Estimated by a model fitted to DFT

Calculations on the Ti2N(111)/NbIr(110) interface with ML-estimated r2SCAN+rVV10 yield a W_sep of 5.08 J/m2.

With ML-estimated r2SCAN+rVV10, we obtain for the K(110)/RbI(100) interface (remark: this method failed a lab check: work of separation) a W_sep of 0.18 J/m2.

Calculations on P213 PtAl(110) on P3221 SiO2(01-11) with ML-estimated r2SCAN+rVV10 (remark: this method failed a lab check: work of separation) yield a W_sep of 1.95 J/m2.

With ML-estimated r2SCAN+rVV10, we obtain for the In2Si2O7(010)/CuSbS2(001) interface a W_sep of 0.89 J/m2.

With ML-estimated r2SCAN+rVV10, we obtain for the Ni(111)/AgI(111)A interface (remark: this method failed a lab check: work of separation) a W_sep of 1.28 J/m2.

With ML-estimated r2SCAN+rVV10, we obtain for Im-3m Fe(110) on Pbam Bi2Al4O9(100) (remark: this method failed a lab check: work of separation) a W_sep of 0.45 J/m2.

Calculations on the NiB(111)/NaBr(100) interface with ML-estimated r2SCAN+rVV10 (remark: this method failed a lab check: work of separation) yield a W_sep of 0.37 J/m2.

Calculations on the CuTe(001)/ZnCN2(110) interface with ML-estimated r2SCAN+rVV10 (remark: this method failed a lab check: work of separation) yield a W_sep of 0.27 J/m2.

Calculations on the LaTe(100)/ScF3(100) interface with ML-estimated r2SCAN+rVV10 (remark: this method failed a lab check: work of separation) yield a W_sep of 0.66 J/m2.

Calculations on Fm-3m Al(100) on I41/a CaMoO4(001) with ML-estimated r2SCAN+rVV10 (remark: this method failed a lab check: work of separation) yield a W_sep of 0.84 J/m2.

Calculations on the Pt2Si(112)/tetragonal MoO2(101) interface with ML-estimated r2SCAN+rVV10 yield a W_sep of 1.8 J/m2.

Calculations on Au(111) on HfO2(110) (polar orthorhombic hafnia structure) with ML-estimated r2SCAN+rVV10 (remark: this method failed a lab check: a work of adhesion's change between two substrates) yield a W_sep of 1.03 J/m2.